# Properties predicted by machine learning for possibly hypothetical materials

formula & method & remark & Young's modulus [GPa] \\
\hline
amorphous B$_{0.194}$C$_{0.806}$:H (28 at.% H, 2.242 g/cc) & ML-r²SCAN+rVV10 & a learned potential made the glass & 266 \\
amorphous Si–N–O (76 at.% Si, 14 at.% N and 10 at.% O, 2.441 g/cc) & ML-r²SCAN+rVV10 & a learned potential made the glass & 125 \\